crystal  symmetry  case  theory  remark  result
UAs2O6  C2/m  -  ML-r²SCAN+rVV10  without LO-TO splitting  ω_max(Γ) 867 cm-1
monoclinic Zn2V2O7 (110) contacted by tetragonal TiGa3 (112)  -  -  ML-r²SCAN+rVV10 with HSE06 band edges  this method failed a lab check  barrier height Φ_Bn 0.33 eV
In4ZrSe2S6  R3m  -  ML-HSE06  -  estimated band gap E_g 1.58 eV
chalcopyrite GaAlN2  -  B(N) defect  ML-HSE06  further charges may be stable  donor level (+/0) above E_v 1.34 eV
Na2InPO2N2  Pmn21  -  ML-HSE06  -  estimated band gap E_g 3.01 eV
YScO3/SrZr0.25Sn0.75O3 heterojunction, pseudomorphic on LaLuO3(001)  -  -  an ML model of a dielectric-dependent hybrid with spin–orbit coupling  this method failed a lab check  valence-band offset (YScO3 minus SrZr0.25Sn0.75O3) 0.68 eV
Tb2TlSbO7  Imma  -  ML-r²SCAN  4f levels left out  estimated band gap E_g 1.76 eV
Ag3Hf on an a-Al2O3 substrate, with 7 O/nm² at the interface  -  -  ML-r²SCAN  a learned potential made the glass; this method failed a lab check  effective metal work function 4.85 eV
CeZnTl  P63/mmc  -  ML-r²SCAN  -  E_f -0.39 eV per atom
mazorite (Ba3(PO4)2)  -  Na(Ba) defect, in the growth limit that most favours this defect  ML-r²SCAN with HSE06 band edges  further charges may be stable  energy of defect formation with the Fermi level at the gap centre -1.25 eV
monolayer SnS on a Bi (01-12) electrode  -  -  ML-r²SCAN+rVV10 with HSE06 band edges  this method failed a lab check  barrier height Φ_Bn 1.01 eV
GdIn3S6  P21/m  Re(In) defect, in the growth limit that most favours this defect  ML-r²SCAN+rVV10 with HSE06 band edges  further charges may be stable  energy of defect formation with the Fermi level at the gap centre 0.93 eV